Rough figures, taken from calculations and perturbed at random

approximate HSE06 gives a Mg_Ti substitution next to substitutional nitrogen on the oxygen sublattice in anatase TiO2 a fixed-charge binding energy (q = 0) of 0.94 eV.

approximate r2SCAN predicts that Mn_i [+2] in rock-salt MgO (unpaired electrons: 5) has a rate-limiting migration barrier (in all three dimensions) of 1.57 eV.

approximate HSE06 predicts that P on Si's site next to interstitial F in SiGe, ordered as zinc blende (the real alloy is random) (remark: P_Si–F_i(+2) can rearrange into a lower defect; P_Si(+1) can rearrange into a lower defect; F_i(+1) can rearrange into a lower defect; F_i can rearrange into a lower defect) has a binding energy (Fermi level at the valence band's top) of -0.19 eV.

approximate HSE06 gives a vacancy left by a missing O atom as a nearest neighbour of a single Li atom replacing Be in wurtzite BeO (remark: Li_Be–v_O(-3) is lower with its parts further apart; some electrons of Li_Be–v_O(-4) may be the host's own; Li_Be–v_O(-4) has rearranged away from the named sites; Li_Be–v_O(-4) may not be converged) a transition level above valence band (-3/-4) of 9.27 eV.